Estimates for ideal, clean interfaces

ML-r2SCAN+rVV10 predicts that the D8m V5Si3(100)/perovskite CaSnO3(001) interface (remark: this method failed a lab check: work of separation) has a work of separation (WoS) of 3.3 J m⁻².